Machine-learning estimates, not calculations

Formula & Case & Theory & Remark & +2/+1 thermodynamic level below the CBM [eV] \\
\hline
monoclinic ZrO2 & N atom occupying an O site next to an O atom at an interstitial site & surrogate HSE06 & shallow levels aren't counted & 3.09 \\